Values estimated by a neural network

According to ML-HSE06, P on S's site in PdS2 (space group Pbca) (remark: further charges may be stable) has a transition level above valence band (0/-1) of 0.19 eV. According to ML-r2SCAN+rVV10, Ti2AlN(0001) on top of Ga2AsP(100) [zincblende (110)] (remark: this method failed a lab check) has a work of separation of 3.27 J/m². According to ML-HSE06, Ca5Co2N6 (space group C2/c) has an estimated band gap of 1.46 eV. At the ML-r2SCAN+rVV10 with HSE06 band edges level, NaAlF4(010) with a NdGa2(0001) overlayer (remark: this method failed a lab check; 4f levels left out) shows an electron barrier of 0.91 eV. At the ML-r2SCAN level, PaCoGe (space group F-43m) shows a mean lattice thermal conductivity with one isotope of each element at 300 K by the Boltzmann equation in r2SCAN of 4.0 W/(m K). At the ML-BEEF-vdW, on RPBE's structures level, the (001) surface of BaAgZnGe2 (space group I-4m2) shows an adsorption energy of H by BEEF-vdW of -0.02 eV. At the ML-r2SCAN+rVV10 level, the (112) surface of H2SiCO (space group I212121) shows an ionization potential of 6.02 eV. At the ML-r2SCAN level, Sr2AlGaSb4 (space group C2/c) (temperature: 300) shows a mean lattice thermal conductivity with one isotope of each element at 300 K by the Boltzmann equation in r2SCAN of 0.90 W/(m K).